ML-r2SCAN+rVV10 gives a-Al35.8Ti3.5O60.7 (remark: a learned potential made the glass) a formation energy of -3.23 eV per atom.

ML-r2SCAN+rVV10 gives amorphous Hf86Si10Al4 oxynitride with 50% N (remark: a learned potential made the glass) a formation energy of -2.60 eV per atom.

ML-r2SCAN meta-GGA gives ZrYTi metallic glass (atomic ratio Zr:Y:Ti = 42:38:20) (remark: a learned potential made the glass) a formation energy of 0.20 eV per atom.

ML-r2SCAN+rVV10 predicts that amorphous As21Se70Te9 (remark: a learned potential made the glass) has a formation energy of 0.04 eV per atom.

ML-r2SCAN+rVV10 predicts that a-AsPSe (atomic ratio As:P:Se = 74:3:23) (remark: a learned potential made the glass) has a formation energy of 0.08 eV per atom.

ML-r2SCAN+rVV10 gives amorphous Ti79N21 oxide (remark: a learned potential made the glass) a formation energy of -2.97 eV per atom.

ML-r2SCAN+rVV10 gives a-Si27.3Sc5.2Al2.1O65.5 (remark: a learned potential made the glass) a formation energy of -3.08 eV per atom.

ML-r2SCAN+rVV10 gives a-Si–Y–O–N (35.8 at.% Si, 5.4 at.% Y, 17.1 at.% O and 41.8 at.% N) (remark: a learned potential made the glass) a formation energy of -1.68 eV per atom.

ML-r2SCAN+rVV10 gives amorphous Ge69Zn21Al10 oxide (remark: a learned potential made the glass) a formation energy of -1.83 eV per atom.

ML-r2SCAN+rVV10 gives a-Si20.8In10.8B4.3O64.2 (remark: a learned potential made the glass) a formation energy of -2.55 eV per atom.

ML-r2SCAN+rVV10 predicts that amorphous Sc51Y49 oxide (remark: a learned potential made the glass) has a formation energy of -3.77 eV per atom.

ML-r2SCAN+rVV10 gives a-SiCN:H (55 at.% Si, 9 at.% C, 30 at.% N and 6 at.% H, ρ = 2.424 g/cm³) (remark: a learned potential made the glass) a formation energy of -0.39 eV per atom.

ML-r2SCAN meta-GGA predicts that amorphous Hf0.37Co0.34W0.16Ti0.13 (remark: a learned potential made the glass) has a formation energy of 0.00 eV per atom.

ML-r2SCAN meta-GGA predicts that amorphous Cu75Co19P6 (remark: a learned potential made the glass) has a formation energy of 0.10 eV per atom.

ML-r2SCAN+rVV10 gives amorphous Ge30Te42S28 (remark: a learned potential made the glass) a formation energy of -0.08 eV per atom.

ML-r2SCAN+rVV10 predicts that a-In–Si–Sc–O–N (24.9 at.% In, 13.7 at.% Si, 4.3 at.% Sc, 28.5 at.% O and 28.5 at.% N) (remark: a learned potential made the glass) has a formation energy of -1.54 eV per atom.

ML-r2SCAN+rVV10 predicts that amorphous Cu50Sn43Sc7 oxide (remark: a learned potential made the glass) has a formation energy of -1.69 eV per atom.

ML-r2SCAN+rVV10 gives a-SbSeS (atomic ratio Sb:Se:S = 15:53:32) (remark: a learned potential made the glass) a formation energy of 0.03 eV per atom.

ML-r2SCAN+rVV10 predicts that amorphous Si0.51Sb0.18S0.31 (remark: a learned potential made the glass) has a formation energy of -0.15 eV per atom.

ML-r2SCAN+rVV10 gives amorphous Sr36Hf31Cr26Lu7 oxide (remark: a learned potential made the glass) a formation energy of -3.21 eV per atom.

ML-r2SCAN meta-GGA gives FeNbCrB metallic glass (atomic ratio Fe:Nb:Cr:B = 82:6:5:7) (remark: a learned potential made the glass) a formation energy of 0.15 eV per atom.

ML-r2SCAN+rVV10 predicts that a-TiSiN (atomic ratio Ti:Si:N = 26:69:5, ρ = 1.777 g/cm³) (remark: a learned potential made the glass) has a formation energy of -0.05 eV per atom.

ML-r2SCAN+rVV10 gives a-TeS (atomic ratio Te:S = 78:22) (remark: a learned potential made the glass) a formation energy of 0.13 eV per atom.

ML-r2SCAN+rVV10 predicts that a-Lu–Ca–O–N (43.6 at.% Lu, 2.3 at.% Ca, 27.1 at.% O and 27.1 at.% N) (remark: a learned potential made the glass) has a formation energy of -2.52 eV per atom.